Estimated by a model fitted to DFT

Q: What does ML-HSE06 give for the Ba_Mg-Cr_i complex in rock-salt MgO?
A: The binding energy (positive if they attract) (Ba_Mg(0) + Cr_i(+2) → Ba_Mg–Cr_i(+2)) is 0.2 eV.

Task: estimate the ML-HSE06 result for B occupying one C site paired with the Ge-on-C substitution at nearest-neighbour distance in 4H-SiC (P63mc).
Answer: fixed-charge binding energy (q = +1) 1.13 eV

Q: What does surrogate HSE06 give for P on Zr's site next to Ti on Zr's site in HfZrO4 (Pc) (an ordered alloy)?
A: The neutral-state association energy is 1.23 eV.

Q: What does surrogate HSE06 give for the Re_Hf-H_i pair in monoclinic HfO2?
A: The neutral-state association energy is 1.87 eV.